Output of a DFT surrogate for known or invented materials (not simulated directly).

Calculations on Ba2TlO2Br in #166 with ML-r2SCAN+rVV10 yield a formation enthalpy of -2.3 eV per atom.
Calculations on CsCdP in #194 with ML-r2SCAN+rVV10 yield an effective mass of holes of 0.4 m₀.
With ML-r2SCAN+rVV10, we obtain for the (110) CuTiO3 surface in #223 an ionization potential of 6.7 eV.
With ML-DFT (r2SCAN), we obtain for CaSr3O4 in Pbcn (at 300 K) a lattice thermal conductivity κl in the absence of isotopic disorder of 6 W/(m·K).
Calculations on the ZnxCd1−xTe (x = 0.0625)/Hg0.125Zn0.125Mg0.75Te interface, coherently strained to (001)-oriented CdTe with ML-HSE06+SOC (remark: this method failed a lab check) yield a conduction-band edge of Hg0.125Zn0.125Mg0.75Te above that of Zn0.0625Cd0.9375Te of 0.5 eV.
Calculations on the (10-110) Zr5OSb4 surface in #166 with ML-DFT (r2SCAN) yield an adsorption energy E_ads of F at the r2SCAN level of -2.6 eV.
With ML-r2SCAN+rVV10, we obtain for a-Sb49Se32Te19 (remark: a learned potential made the glass) a density ρ of 5.6 g/cm3.
Calculations on a single Si ↔ Fe site swap in Li2FeSiS4 in #31 (charge: 0) with ML-DFT (r2SCAN) yield a formation energy of a close antisite pair of 2.0 eV.
With ML-HSE06+SOC, we obtain for the In0.1875Al0.6875Ga0.125P/InP interface, coherently strained to (001)-oriented InP (remark: this method failed a lab check) a valence-band edge of In0.1875Al0.6875Ga0.125P above that of InP of 0.0 eV.
With ML-DFT (r2SCAN), we obtain for Zr13Tc2 in #221 a plasma frequency of 3.8 eV.
Calculations on the (001) RbBaHgSb surface in #129 (from the bulk band edges) with ML-DFT (r2SCAN) yield an ionization potential of 2.2 eV.
With ML-DFT (r2SCAN), we obtain for V3Zn7 in #12 a bulk modulus B of 108 GPa.
Calculations on a film of SrMg(111) on BaSnO3(100) with ML-r2SCAN+rVV10 (remark: this method failed a lab check) yield an interface separation energy of 3.1 J m⁻².
With an ML model of the study of a defect (r2SCAN, against HSE06's band edges, with one trapped carrier's self-interaction removed), we obtain for Si-site In in Mg2SiO4 in #62 (remark: further charges may be stable) an energy of formation of the defect with the Fermi energy at the gap centre, in the growth limit that favours it of 2.0 eV.
With ML-DFT (r2SCAN), we obtain for Ir2Sn2Si in #63 a formation enthalpy of -0.4 eV per atom.
Calculations on ordered Sc0.25Al0.75N in #221 with ML-DFT (r2SCAN) yield a predicted band gap of 2.9 eV.